Rough figures, taken from calculations and perturbed at random.

What does approximate DFT-HSE06 give for the transition level ε(3+/1+) measured from the VBM of a defect pair of interstitial H and an O vacancy defect in rock-salt MgO (remark: the atom fills the vacancy)? about 0.9 eV.
Density functional theory with approximate HSE06+SOC puts the CBM of In₀.₆₈₇₅Ga₀.₃₁₂₅As₀.₇₅Sb₀.₂₅ relative to In₀.₆₂₅Ga₀.₃₇₅As for the Ga₀.₃₇₅In₀.₆₂₅As–In₀.₆₈₇₅Ga₀.₃₁₂₅As₀.₇₅Sb₀.₂₅ heterointerface (substrate: GaSb(001)) at about 0.3 eV.
Q: What is the approximate DFT-r2SCAN maximum saddle-point energy of jumps in which the solute moves for v(In)-mediated Ge(In) diffusion in InP (F4̄3m, zinc-blende, charge state -2)? A: about 2.7 eV.
Within the approximate PBE0 approximation, the transition level ε(1+/0) measured from the VBM for a B-on-N antisite defect in h-BN (remark: B_N(+1) may not be converged) takes the value 1.3 eV.
